Surrogate-model predictions

monoclinic HfO2 in #14, substitutional Mo on the Hf site neighboring substitutional Mg on the Hf site by ML-predicted hybrid DFT (HSE06) -> binding energy (positive if they attract) (Mg_Hf(-2) + Mo_Hf(+2) → Mg_Hf–Mo_Hf(0)) 1.17 eV